| crystal | theory | remark | formation energy per atom [eV/atom] |
|---|---|---|---|
| amorphous Te36Pd21Se43 | ML-r²SCAN+rVV10 | a learned potential made the glass | -0.11 |
| amorphous Si0.97La0.03O1.098N0.591 | ML-r²SCAN+rVV10 | a learned potential made the glass | -2.22 |
| amorphous 51.1TiO2-40.2SiO2-8.7Sc2O3 (mol%) | ML-r²SCAN+rVV10 | a learned potential made the glass | -3.22 |
| amorphous 71.3SiO2-17Y2O3-11.7ZnO (mol%) | ML-r²SCAN+rVV10 | a learned potential made the glass | -3.13 |